Task: estimate the ML-r²SCAN result for amorphous As67Ta33 oxide (remark: a learned potential made the glass).
Answer: predicted electronic band gap taking tail states into account 3.45 eV